| Compound | Symmetry | Functional | B_0 [GPa] |
|---|---|---|---|
| GaIrLa | Pnma, No. 62 | ML-r2SCAN | 108 |
| ZnAl2SnP4 | P-42m | ML-r2SCAN | 82 |
| W5Mo5Mn2C6 | I-4, No. 82 | ML-r2SCAN | 289 |
| ScCaGeN3 | Cc, No. 9 | ML-r2SCAN | 130 |
| Bi3Sn | R-3m, No. 166 | ML-r²SCAN+rVV10 | 41.2 |
| ScGaCr2O6 | R3 | ML-r²SCAN+U | 218 |
| Sr10La3Ag2Pt10 | R-3 | ML-r2SCAN | 53 |
| YLaO2Br2 | P4mm, No. 99 | ML-r²SCAN+rVV10 | 49.2 |